Estimates for ideal, clean interfaces

compound; method; remark; work of separation [J m-2]
MoB (001) on Sn (110); ML-estimated r2SCAN+rVV10; -; 2.06
P-3m1 TiTe2(0001) on Fm-3m Ag(100); ML-estimated r2SCAN+rVV10; -; 1.03
Rh (100) on ZrNi3 (0001); ML-estimated r2SCAN+rVV10; -; 4.92
AgMg (110)–MgF2 (101) (rutile structure) interface; ML-estimated r2SCAN+rVV10; this method failed a lab check: a work of adhesion's change between two substrates; 0.78
CuAl2 (110) on BaSiF6 (11-20); ML-estimated r2SCAN+rVV10; this method failed a lab check: work of separation; 0.45
Ni2Si (001) on Zr3Te (101); ML-estimated r2SCAN+rVV10; -; 3.36
WN (10-10) on Pd (100); ML-estimated r2SCAN+rVV10; -; 2.2
HoHg (110) on TiO2 (101) [I4_1/amd]; ML-estimated r2SCAN+rVV10; this method failed a lab check: work of separation; 2.28
Rh (111)–La2SiO5 (−101) (X1 oxyorthosilicate structure) interface; ML-estimated r2SCAN+rVV10; this method failed a lab check: a work of adhesion's change between two substrates; 1.4
β-Co (111) on SrMg2Sb2 (10-11); ML-estimated r2SCAN+rVV10; this method failed a lab check: work of separation; 1.51
TaRu (101) on SiGe (110); ML-estimated r2SCAN+rVV10; this method failed a lab check: work of separation; 3.71
ScAl3 (110) on Ni3Se2 (01-12); ML-estimated r2SCAN+rVV10; -; 1.91
P-3m1 Co2AlSi2(11-20) on Cmcm NbB(010); ML-estimated r2SCAN+rVV10; -; 4.01
ε-GaSe (0001) on Er2O2Se (01-11); ML-estimated r2SCAN+rVV10; -; 0.3
R-3m NaErS2(10-14) on P4mm BaTiO3(110); ML-estimated r2SCAN+rVV10; -; 0.84
NaI (100) on CaBr2 (010); ML-estimated r2SCAN+rVV10; -; 0.28
MgAl2O4 (111) on CaNb2O4 (010); ML-estimated r2SCAN+rVV10; -; 2.92
Pm-3m HoHg(100) on P42/mnm RuIn3(001); ML-estimated r2SCAN+rVV10; this method failed a lab check: work of separation; 2.84
Cu (111) on HfPdSn (110); ML-estimated r2SCAN+rVV10; this method failed a lab check: work of separation; 3.1
monoclinic MoO2 (100) on TiSi2 (010) [Fddd]; ML-estimated r2SCAN+rVV10; -; 1.78
YAg (110) on ZnTe (100); ML-estimated r2SCAN+rVV10; this method failed a lab check: work of separation; 1.53
P21/m PbTi3O7(100) on I-42d CuGaS2(110); ML-estimated r2SCAN+rVV10; -; 0.64
NiSi (001) on Pt3Ge (211); ML-estimated r2SCAN+rVV10; -; 3.7
TaP (001) on Cd (10-11); ML-estimated r2SCAN+rVV10; -; 2.84